Estimates, from a fitted model

ML-estimated hardness [GPa]
AsN, 4.31
AgNdBaS$_3$, 2.25
GaK$_3$P$_2$, 1.72
FeSmTe$_4$, 1.95
PdCeSb$_2$S$_6$, 1.82
Co$_5$ErHoYTbGd, 3.32
Pd2PbSe3, 1.91
ZrNa$_2$S$_3$, 1.81
PrMo<sub>6</sub>Te<sub>8</sub>, 3.20
NdB$_{12}$, 33.6
C2/m Bi0.2Ga1.8O3, 10.0
In$_{0.03}$B$_{0.97}$P, 25.4
Zr$_{0.96}$Hf$_{0.04}$S$_{0.1}$Se$_{1.9}$, 1.84
Ga2N, 6.1
Ga5Gd3S12, 3.65
AuSn$_2$S, 1.36
Pd$_{11}$Mg$_2$, 2.06
Sn$_4$Co$_2$O, 5.0
Yb4Ge3, 3.12
Pnma CuFeSrS$_3$, 2.19
Ir0.58Rh0.36Se1.25Te0.75, 3.41
Sn$_2$Bi$_2$S$_7$, 1.56
Cu2Zn0.7Co0.3SnO4, 5.3
Mn2.66Ni0.5Pd4.5Si2, 4.52
HO$_8$Sb$_3$, 8.5
Si$_2$SnC, 8.6
IrS, 8.1
Ti2Al0.6Sn0.4C, 4.68
ordered HfSn$_{0.5}$Ge$_{0.5}$, 4.44
Fm$\bar{3}$m Kr$_{0.49}$Ho$_{0.51}$, 1.14
Sb$_2$IrPd$_5$B, 3.81
Ti$_{0.4}$Pt$_{1.6}$, 3.51